Output of a DFT surrogate for real and hypothetical materials:

Calculations on rhenium(0001) in contact with zirconium monosilicide (111) (FeB type) with ML-r²SCAN+rVV10 (remark: this method failed a lab check) yield a work of separation of 4.05 J/m².
With ML-r²SCAN+rVV10, we obtain for rhenium(0001) in contact with gallium nitride (10−10) (wurtzite type) (remark: this method failed a lab check) a work of separation of 2.47 J/m².
With ML-r²SCAN+rVV10, we obtain for gold(001) in contact with tantalum(V) nitride (011) (pseudobrookite type) (remark: this method failed a lab check) a work of separation of 1.12 J/m².
Calculations on lead(001) in contact with zinc fluoride (110) (rutile type) with ML-r²SCAN+rVV10 (remark: this method failed a lab check) yield a work of separation of 0.42 J/m².
Calculations on lithium(110) in contact with dinickel silicide (101) (Co2Si type) with ML-r²SCAN+rVV10 (remark: this method failed a lab check) yield a work of separation of 2.46 J/m².
Calculations on platinum(111) in contact with niobium nitride (001) (rock salt type) with ML-r²SCAN+rVV10 (remark: this method failed a lab check) yield a work of separation of 3.39 J/m².
Calculations on Re(0001) on InTaO4(010) (wolframite structure) with ML-r²SCAN+rVV10 (remark: this method failed a lab check) yield a work of separation of 1.81 J/m².
Calculations on gallium(010) in contact with calcium oxide (110) (rock salt type) with ML-r²SCAN+rVV10 (remark: this method failed a lab check) yield a work of separation of 1.49 J/m².
With ML-r²SCAN+rVV10, we obtain for vanadium(110) in contact with tin monoxide (001) (litharge type) (remark: this method failed a lab check) a work of separation of 1.75 J/m².
With ML-r²SCAN+rVV10, we obtain for ruthenium(0001) in contact with strontium molybdate (112) (scheelite type) (remark: this method failed a lab check) a work of separation of 1.00 J/m².
Calculations on cadmium(0001) in contact with sodium tantalate (001) (orthorhombic perovskite type) with ML-r²SCAN+rVV10 (remark: this method failed a lab check) yield a work of separation of 0.46 J/m².
With ML-r²SCAN+rVV10, we obtain for Au(111) on TiSi(210) (FeB structure) (remark: this method failed a lab check) a work of separation of 2.51 J/m².
Calculations on gallium(010) in contact with zinc oxide (10−10) (wurtzite type) with ML-r²SCAN+rVV10 (remark: this method failed a lab check) yield a work of separation of 1.42 J/m².
With ML-r²SCAN+rVV10, we obtain for rhenium(0001) in contact with cuprous oxide (111) (cuprite type) (remark: this method failed a lab check) a work of separation of 2.84 J/m².
Calculations on tin(100) in contact with B-terminated titanium diboride (0001) (aluminium diboride type) with ML-r²SCAN+rVV10 (remark: this method failed a lab check) yield a work of separation of 2.27 J/m².
With ML-r²SCAN+rVV10, we obtain for lead(001) in contact with calcium zirconate (001) (orthorhombic perovskite type) (remark: this method failed a lab check) a work of separation of 0.50 J/m².
With ML-r²SCAN+rVV10, we obtain for platinum(111) in contact with Zr-terminated zirconium diboride (0001) (aluminium diboride type) (remark: this method failed a lab check) a work of separation of 5.99 J/m².
Calculations on lithium(110) in contact with tantalum nitride (001) (rock salt structure) with ML-r²SCAN+rVV10 (remark: this method failed a lab check) yield a work of separation of 1.83 J/m².
Calculations on TiAl(101) on HfO2(111) (baddeleyite structure) with ML-r²SCAN+rVV10 (remark: this method failed a lab check) yield a work of separation of 1.63 J/m².
With ML-r²SCAN+rVV10, we obtain for Ag(001) on WSi-ended W5Si3(110) (W5Si3 structure) (remark: this method failed a lab check) a work of separation of 2.71 J/m².
With ML-r²SCAN+rVV10, we obtain for rhodium(111) in contact with boron phosphide (110) (zinc blende type) (remark: this method failed a lab check) a work of separation of 3.51 J/m².
Calculations on potassium(110) in contact with pentamolybdenum trisilicide (101) (W5Si3 type) with ML-r²SCAN+rVV10 (remark: this method failed a lab check) yield a work of separation of 1.18 J/m².
Calculations on Zr(0001) on ZrO2(−111) (baddeleyite structure) with ML-r²SCAN+rVV10 (remark: this method failed a lab check) yield a work of separation of 2.34 J/m².
With ML-r²SCAN+rVV10, we obtain for antimony(0001) in contact with Sr-terminated strontium hafnate (101) (orthorhombic perovskite type) (remark: this method failed a lab check) a work of separation of 0.37 J/m².
With ML-r²SCAN+rVV10, we obtain for CuAu(101) on Li2CO3(001) (zabuyelite structure) (remark: this method failed a lab check) a work of separation of 0.42 J/m².
Calculations on titanium nitride (001) in contact with tungsten disilicide (101) (molybdenum disilicide type) with ML-r²SCAN+rVV10 (remark: this method failed a lab check) yield a work of separation of 1.81 J/m².
With ML-r²SCAN+rVV10, we obtain for osmium(0001) in contact with hafnium silicate (101) (zircon type) (remark: this method failed a lab check) a work of separation of 1.25 J/m².
With ML-r²SCAN+rVV10, we obtain for ruthenium aluminide (110) in contact with La-terminated lanthanum oxyorthosilicate (010) (X1 oxyorthosilicate type) (remark: this method failed a lab check) a work of separation of 1.10 J/m².
With ML-r²SCAN+rVV10, we obtain for antimony(0001) in contact with hafnium disilicide (101) (C49 type) (remark: this method failed a lab check) a work of separation of 0.84 J/m².
Calculations on Sb(0001) on SrF2(110) (fluorite structure) with ML-r²SCAN+rVV10 (remark: this method failed a lab check) yield a work of separation of 0.23 J/m².
With ML-r²SCAN+rVV10, we obtain for lead(111) in contact with molybdenum trioxide (100) (molybdite type) (remark: this method failed a lab check) a work of separation of 0.58 J/m².
Calculations on scandium trialuminide (111) in contact with Ta-terminated tantalum nitride (0001) (tungsten carbide structure) with ML-r²SCAN+rVV10 (remark: this method failed a lab check) yield a work of separation of 4.27 J/m².